Estimated by a model fitted to DFT

t-ZrO$_2$(100) on top of orthorhombic BeSiN$_2$(010) was studied in ML-predicted r²SCAN+rVV10, where its work of separation W$_{sep}$ equals 2.3 J/m².
hexagonal YGa$_2$(11$\bar{2}$0) on top of tetragonal CuMnAs(100) was studied in ML-predicted r²SCAN+rVV10, where its work of separation W$_{sep}$ equals 2.1 J/m².
Pm-3m Mg3NF3(100) on Ibam SiSe2(010) was studied in ML-predicted r²SCAN+rVV10, where its work of separation W$_{sep}$ equals 0.3 J/m².
Within ML-predicted r²SCAN+rVV10, rutile-type IrO$_2$(101) on top of cubic MgPd(110) is found to have a work of separation W$_{sep}$ of 2.8 J/m².